Output of a DFT surrogate for real and hypothetical materials (not calculations):

| Compound | Space group | Functional | Total solar absorptance of an opaque surface [%] |
|---|---|---|---|
| MgSnAs5 | P4/mmm | ML-r2SCAN | 45 |